A neutral Sn vacancy in Bi2Sn3Se6 (Pnma, No. 62) (tin chemical potential at its upper limit) was studied in ML-r2SCAN+rVV10, where its defect formation energy equals 1.3 eV. YMnW2O8 (P2/c, No. 13) was studied in ML-HSE06, on the structure from r2SCAN, where its electronic dielectric constant equals 4.8. La2NiCuC (P4/mmm, No. 123) was studied in ML-r2SCAN, where its predicted bandgap energy equals 0.0 eV. Sr vacancy migration in SrAu2Si2 (I4/mmm, No. 139) (path: the easiest) was studied in ML-r2SCAN on a learned potential's paths, where its migration barrier Em equals 2.9 eV. CaGeO4 (Cmce) was studied in ML-r2SCAN, where its valence-band hole effective mass equals 2.5 mₑ. the AlN/Ga0.875In0.125As heterojunction, (10−10) orientation, at the in-plane lattice constant of GaN was studied in ML-HSE06 with spin–orbit coupling (remark: this method failed a lab check), where its electron barrier from the first layer into the second layer equals -1.2 eV. Within ML-r2SCAN+rVV10 with HSE06 band edges, a Tl(0001)/WO3(010) (monoclinic tungsten trioxide structure) stack is found to have an n-type Schottky barrier of 0.1 eV. Sr2CoGaSbO3 (P4/nmm, No. 129) was studied in ML-r2SCAN (remark: without LO-TO splitting), where its highest-frequency Γ mode without LO–TO splitting equals 577 1/cm.